* AcFeSi (P4/nmm): ML-r2SCAN meta-GGA bulk modulus K 48 GPa